| Formula | Symmetry | System | Method | Ionization energy [eV] |
|---|---|---|---|---|
| B9 Rb4 S9 | P-1, no. 2 | (010) surface, from the bulk band edges | ML-r2SCAN | 4.84 |
| Cd2 Sb2 Sr1 | Pnma, no. 62 | (100) surface, from the bulk band edges | ML-r2SCAN | 3.47 |